| Compound | Space group | System | Theory | Remark | Result |
|---|---|---|---|---|---|
| Cs4FeRuO6 | C2 | - | ML-r2SCAN+U | - | hole effective mass mp* 15 mₑ |
| Ac2GeO5 | P2_1/c | (001)-oriented surface | ML-BEEF-vdW, on RPBE's structures | - | BEEF-vdW-computed energy of adsorption for CO -0.3 eV |
| amorphous Si0.89La0.07Mg0.04O1.261N0.443 | - | - | ML-HSE06 hybrid DFT | a learned potential made the glass | estimated band gap including tail states 4.6 eV |
| ZrZn7Ge6N10 | P21 | - | ML-r2SCANh | - | static dielectric constant 13 |